NiSi2(111)–1L HfSe2 interface by ML-r²SCAN+rVV10 → energy per unit area to separate the interface into unrelaxed slabs 0.58 J/m2